All values below are estimates from a machine-learned model of what the named method would give, not calculations or measurements. Some random noise has been added.

Here the work of separation (relaxed, with the impurity staying on whichever surface gives the lower energy) for a film of Pt(111) on HfO2(001) (baddeleyite structure) with 7.6 atoms/nm² of N at the interface (remark: this method failed a lab check: a work of adhesion's change between two substrates) is given by ML-predicted r2SCAN+rVV10 as 0.34 J/m2.
For the interface between Bi(0001) and Al-ended 211 MAX-type V2AlC(0001) containing 1.57 ML of B (remark: not checked against measurements), the ML-predicted r2SCAN relaxed separation energy per unit area is about 0.11 J/m².
We report the ML-predicted r2SCAN relaxed work of adhesion for Pd(111) in contact with TiN(110) (rock salt structure) across an interface containing Cl at 4.5 atoms per nm² (remark: not checked against measurements) as 0.3 J/m².
In the ML-predicted r2SCAN description of Cr(110) on VSi-ended V3Si(001) (A15 structure) with 1.3e15 atoms/cm² of C trapped beneath the film (remark: not checked against measurements), the relaxed separation work is 4.14 J/m².
Result for NiAl(110) on YF3(010) (β-YF3 structure) with F impurities at 8.4e14 cm⁻² between them (remark: this method failed a lab check: a work of adhesion's change between two substrates), ML-predicted r2SCAN+rVV10 level, relaxed work of separation (impurity left on the energetically preferred surface): 0.6 J/m².
For the Rh(111)-on-WO3(010) (monoclinic tungsten trioxide structure) interface carrying a sheet density of 5.4e14 Si atoms per cm² (remark: this method failed a lab check: a work of adhesion's change between two substrates), the ML-predicted r2SCAN+rVV10 work of separation (relaxed separated slabs minus the joined interface, per unit area, with the impurity on its preferred side) is 1.4 J/m2.
At the ML-predicted r2SCAN+rVV10 level, the work of separation (relaxed separated slabs minus the joined interface, per unit area, with the impurity on its preferred side) for a layer of Cr(110) on a substrate of La2O3(0001) (A-type sesquioxide structure) with Cl at 1/4 monolayer coverage sandwiched between them (remark: this method failed a lab check: a work of adhesion's change between two substrates) is 0.8 J/m2.
ML-predicted r2SCAN impurity-modified work of separation for the NiAl(110)-on-ζ-Fe2N-type Mo2C(111) interface carrying C at an areal density of 6.1 nm^-2 (remark: not checked against measurements): 2.4 J/m².
Method: ML-predicted r2SCAN; property: relaxed film-substrate work of separation; structure: an interface holding Cl at a dose of 1.3e15 cm^-2 between In(101) and aluminium diboride-type MgB2(10-11) (remark: not checked against measurements); value: about 0.88 J/m2.
System: the Cd(0001)/rock salt-type CaO(110) interface after the addition of Cl at a coverage of 1.07 ML (remark: this method failed a lab check: a work of adhesion's change between two substrates); functional: ML-predicted r2SCAN+rVV10; work of separation (relaxed, with the impurity staying on whichever surface gives the lower energy): 0.60 J/m².
The ML-predicted r2SCAN+rVV10 prediction for the work of separation after relaxation of the Pd(111)/tetragonal zirconia-type HfO2(101) junction incorporating 2.2 F atoms per square nanometre (remark: this method failed a lab check: a work of adhesion's change between two substrates) is 1.3 J/m².
Note on the Ta(110)-on-rock salt-type MgO(110) interface carrying an amount of N equivalent to 3/4 ML (remark: not checked against measurements): relaxed separation energy per unit area with ML-predicted r2SCAN is 1.58 J/m2.
Checked the ML-predicted r2SCAN work of separation for an interface holding 3/4 ML of B between Pb(111) and B-ended aluminium diboride-type TaB2(0001) (remark: not checked against measurements) and got about 0.5 J/m2.
For the Ni(001)-on-N-ended TaN(11-21) (ε-TaN structure) interface carrying 2.9 atoms of O per square nanometre (remark: this method has passed no lab check, and failed one on pairs that react), we find the ML-predicted r2SCAN+rVV10 relaxed work of separation (cost per unit area of detaching the film, with the impurity on the more favourable face) to be 2.6 J/m².
Note that the ML-predicted r2SCAN relaxed work of separation (cost per unit area of detaching the film, with the impurity on the more favourable face) for the Zn(0001)/LaScO3(100) (orthorhombic perovskite structure) interface after the addition of 1.4e15 Cl atoms per square centimetre (remark: not checked against measurements) is about 0.4 J/m2.
